Provenance: each value below was estimated by a machine-learned model emulating the named method, and none was calculated or measured. Some random noise has been added.

The surrogate r2SCAN+rVV10 number for the relaxed film-substrate work of separation of the interface between Nb (110) and tetragonal zirconia-structured ZrO2 (101) containing Mn at a coverage of 3/4 ML (remark: this method failed a lab check: a work of adhesion's change between two substrates) is 2.4 J/m².
With the surrogate r2SCAN functional, the solute segregation energy (energy with the dopant at its preferred interface site less that with it in the semiconductor) for the Mo_i defect where LaSi meets SiGe (100) (remark: an idealized interface) works out to about -0.7 eV.
Here the trap binding energy (last interstitial only, all species neutral, positive if trapped) for a single Co interstitial attached to a monovacancy with four B substituted in its first shell in diamond-cubic Ge (Fd-3m) is given by surrogate HSE06 as 2.61 eV.
For the Mg (0001)/B-terminated MgB2 (0001) boundary decorated with 1.8 H atoms per square nanometre (remark: not checked against measurements), the surrogate r2SCAN interfacial work of separation is 3.5 J/m².
Surrogate r2SCAN predicts the segregation energy per atom (most stable interface position minus a position inside the semiconductor) for Te on the Si sublattice at an interface site in the TiPt3/Si (110) stack (remark: an idealized interface) to be -2.60 eV.
Question: For a film of In (101) on Ta2O5 (111) with 2.0 atoms of O per square nanometre at the interface (remark: not checked against measurements), what is the interfacial work of separation in surrogate r2SCAN? Answer: 0.60 J/m².
The Eb (neutral pair from neutral constituents, positive if bound) obtained with surrogate HSE06 for the As-Be pair (As_O–Be_Hf) in HfO4Zr (Pc, monoclinic, modeled as an ordered alloy) is 4.1 eV.
The entry for O-terminated PdCoO2 (0001) covered first with an amount of S equivalent to 0.86 ML and then with Ru (0001) (remark: this method has passed no lab check, and failed one on pairs that react) records the surrogate r2SCAN+rVV10 relaxed work of adhesion as 0.9 J/m².
We consider W (110) on TiN (110) with Mg at a coverage of 0.45 ML trapped beneath the film (remark: not checked against measurements), for which the surrogate r2SCAN work of adhesion (energy per area to part the interface into relaxed surfaces, leaving the impurity where the energy is lower) is about 2.3 J/m².
In this work, the solute segregation energy (energy with the dopant at its preferred interface site less that with it in the semiconductor) for the In-on-Ge substitution at the junction of Y3Si5 and Ge (111) (remark: an idealized interface) at the surrogate r2SCAN level is -0.13 eV.
Question: For P on O's site next to Se on O's site in HfO2 (Pca21), what is the pairing energy (isolated defects minus complex) for neutral pair from neutral constituents in surrogate HSE06? Answer: 2.0 eV.
With surrogate HSE06, the neutral binding energy (referenced to the two isolated neutral defects, positive if pairing is favoured) for Na occupying one Te site directly beside an added Mn atom on top of the layer in ML MoTe2 is about 0.8 eV.
According to surrogate HSE06, the binding energy of the complex for neutral defects (energy released on pairing) for the Na–Mg complex (Na_Ge–Mg_Si) in zincblende Si₀.₅Ge₀.₅ (chemically ordered alloy) equals 1.9 eV.
This section concerns the Zr–Mo complex (Zr_i–Mo_Ga) in 3C-GaP, whose Eb for neutral defects (> 0 is attractive) in surrogate HSE06 is about 1.6 eV.
This section concerns Y2Si2O7 (110) covered first with O impurities at 4.4e14 cm⁻² and then with Pt3Sn (111) (remark: not checked against measurements), whose relaxed work of separation in surrogate r2SCAN is 1.10 J/m².
Checked the surrogate r2SCAN+rVV10 interfacial work of separation (both surfaces relaxed, impurity retained by the one that binds it more strongly) for an interface holding 2.9e14 atoms/cm² of Mn between Pb (111) and La2SiO5 (100) (remark: this method failed a lab check: a work of adhesion's change between two substrates) and got about 0.5 J/m².
